# A fitted model's guesses for known or invented materials (not first-principles results)

With ML-r2SCAN+D3, we obtain for a-As–Sb–S (14 at.% As, 36 at.% Sb and 50 at.% S) (remark: a learned potential made the glass) a formation energy E_f of -0.14 eV atom⁻¹. With ML-r2SCAN with HSE06 band edges, we obtain for interstitial C in FeAsS [P21/c] (in the growth that favours it most) (remark: further charges may be stable) a defect formation energy E^f for a mid-gap Fermi level of 4.00 eV. With ML-r²SCAN, we obtain for the (116) surface of ErCu2Ge2 [I4/mmm] a vacuum work function of 4.14 eV. Calculations on In0.1875Al0.125Ga0.6875As/ZnS0.3125Se0.625Te0.0625 on a (110) CdS substrate with ML-HSE06+SOC (remark: this method failed a lab check) yield a conduction band offset Ec(ZnS0.3125Se0.625Te0.0625) − Ec(In0.1875Al0.125Ga0.6875As) of 0.19 eV. With ML-GGA-PBEsol, we obtain for the (001) surface of La8TbSi5Ni2Sb3 [#10] a surface energy σ of 0.65 J/m^2. With an ML model of the study of a defect (r2SCAN, against HSE06's band edges, with one trapped carrier's self-interaction removed), we obtain for a Li_i center in Mg3Al2N4 [#15] (remark: further charges may be stable) an E_f(defect) at EF = (EV + EC)/2 for the most favorable chemical potentials of 0.84 eV. Calculations on a RuB2/F-terminated diamond(111) stack with ML-r²SCAN yield an interface energy E_int of -3.34 J/m^2. Calculations on the (101) surface of BaSrFeWO6 [C2] (from the bulk band edges) with ML-r²SCAN yield an IP of 3.48 eV. Calculations on Pb2CrO5 [#14] with ML-r2SCAN and r2SCAN+rVV10 yield an ε(0) of 19.6. Calculations on the (110) surface of Rh3ZnB [#221] with ML-r²SCAN yield a vacuum work function of 4.52 eV. With ML-r²SCAN, we obtain for LaSc2GaAs [#129] a ΔHf of -1.00 eV atom⁻¹. Calculations on a-Si0.54Ga0.3W0.16Ox with ML-r2SCAN+rVV10 (remark: a learned potential made the glass) yield a volumetric mass density of 3.49 g/cm^3. Calculations on the (001) surface of CaVSb [#139] with an ML model of the study of adsorption in HSE06 (starting from r2SCAN's structures) yield an Ead of H using HSE06 of 0.32 eV. With ML-r²SCAN, we obtain for Ca2Zr2Te2Pd9Pt9 [Pm] a bulk elastic modulus of 153 GPa. With ML-r²SCAN, we obtain for a dilute solid solution of potassium in Pd [#225] an enthalpy of dissolution of the solute from its elemental form of 1.64 eV. Calculations on the (001) surface of PrAuBi2 [#129] with ML-r2SCAN+rVV10 yield a surface energy σ of 0.83 J/m^2.